Approximate values from a learned model for materials that may not exist:

When Mg in Pt at 850 K is calculated with ML-DFT-r2SCAN, the free energy of segregation to grain boundaries is 0.05 eV.
We ran ML-DFT-r2SCAN on Cu with S in solid solution (400 K) and found that its free energy of segregation to grain boundaries is -1.04 eV.
When Co with H in solid solution (900 K) is calculated with ML-DFT-r2SCAN, the free energy of segregation to grain boundaries is -0.20 eV.
When Ta with Cd in solid solution (800 K) is calculated with ML-DFT-r2SCAN, the free energy of segregation to grain boundaries is -0.41 eV.